{"compound": "CaAgAl3", "space_group": "I4mm", "method": "ML-r²SCAN", "plasma frequency [eV]": 5.60}
{"compound": "PtInTe", "space_group": "Pmn2_1", "method": "ML-r²SCAN", "plasma frequency [eV]": 3.63}
{"compound": "Yb4MgZn3Au4", "space_group": "P-1", "method": "ML-r²SCAN, from the Fermi surface", "mean plasma frequency [eV]": 2.99}
{"compound": "Co9Ni14Pt9", "space_group": "Fdd2", "method": "ML-r²SCAN", "plasma frequency [eV]": 4.53}
{"compound": "Sr6MgTi2AuN4", "space_group": "Cmm2", "method": "ML-r²SCAN", "plasma frequency [eV]": 2.03}
{"compound": "Ti6CaZn5", "space_group": "Immm", "method": "ML-r²SCAN", "plasma frequency [eV]": 1.89}
{"compound": "La9CoPd6Ru2", "space_group": "P-42m", "method": "ML-r²SCAN", "plasma frequency [eV]": 2.78}
{"compound": "Y2AgAu4Ga3", "space_group": "P-4m2", "method": "ML-r²SCAN", "plasma frequency [eV]": 5.03}